Neural-network predictions for real and hypothetical materials

## Ge2TaO6 (C2/c)
ML-DFT (r2SCAN) results
total (electronic + ionic) dielectric constant: 14

## Y4Ti3O12 (P-1)
ML-DFT (r2SCAN) results
direction-averaged coefficient of linear thermal expansion (CLTE) at 300 K: 8 ppm/°C